Surrogate-model predictions

According to surrogate r2SCAN+rVV10, the tetragonal Ta5Si3(101)/hexagonal K3As(10-10) interface (remark: this method failed a lab check: work of separation) has a work of separation of 1.27 J/m².
At the surrogate r2SCAN+rVV10 level, the tetragonal TiAlN2(001) [rock salt (100)]/tetragonal Y2BiO2(001) interface shows a work of separation of 1.68 J/m².
According to surrogate r2SCAN+rVV10, Im-3m Nb(100) on R-3m BaGeF6(10-10) (remark: this method failed a lab check: work of separation) has a work of separation of 1.08 J/m².
According to surrogate r2SCAN+rVV10, the tetragonal Ir3Si(110)/tetragonal ScVO4(110) interface (remark: this method failed a lab check: work of separation) has a work of separation of 1.62 J/m².
At the surrogate r2SCAN+rVV10 level, the hexagonal TaB2(0001)/hexagonal Ho(10-10) interface shows a work of separation of 4.46 J/m².
At the surrogate r2SCAN+rVV10 level, the β-W(110)/L12 CuAu3(110) interface shows a work of separation of 4.11 J/m².
At the surrogate r2SCAN+rVV10 level, the scheelite-type CaZnF4(001)/orthorhombic ZnSiN2(010) interface shows a work of separation of 2.33 J/m².
According to surrogate r2SCAN+rVV10, the LaInO3(001)–La(111) interface (remark: this method failed a lab check: a work of adhesion's change between two substrates) has a work of separation of 3.04 J/m².
According to surrogate r2SCAN+rVV10, the cubic TiN(100)/monoclinic Co2Al9(001) interface has a work of separation of 2.58 J/m².
According to surrogate r2SCAN+rVV10, P-6m2 MoC(10-10) on Pnma ZrPtGe(001) has a work of separation of 3.82 J/m².
According to surrogate r2SCAN+rVV10, the LaGaO3(010)–Cr(110) interface (remark: this method failed a lab check: a work of adhesion's change between two substrates) has a work of separation of 2.99 J/m².
According to surrogate r2SCAN+rVV10, P-3m1 Sc2C(01-11) on P41212 Ti5Si4(100) has a work of separation of 3.46 J/m².
At the surrogate r2SCAN+rVV10 level, the orthorhombic Ti6Ge5(110)/tetragonal CuBSe2(103) interface (remark: this method failed a lab check: work of separation) shows a work of separation of 2.07 J/m².
At the surrogate r2SCAN+rVV10 level, the hexagonal Ti(0001)/CsCl-type PrHg(111) interface shows a work of separation of 2.53 J/m².
According to surrogate r2SCAN+rVV10, Fm-3m ThGe(100) on P-3m1 SrMg2N2(0001) (remark: this method failed a lab check: work of separation) has a work of separation of 1.38 J/m².
At the surrogate r2SCAN+rVV10 level, Pm-3m TbMg(100) on P42/mnm Ti2N(210) shows a work of separation of 2.84 J/m².